Estimated by a model fitted to DFT

With ML-HSE06, we obtain for the complex formed by an interstitial Cu atom and B on the N site in h-BN (#194) a binding energy (positive if they attract) (Fermi level at the conduction band's bottom) of 1.47 eV. With ML-estimated HSE06, we obtain for the complex formed by Ti at the W position and Ga at the S position in 2H-WS₂ a binding energy (positive if they attract) (Ga_S(0) + Ti_W(-2) → Ga_S–Ti_W(-2)) of 0.04 eV.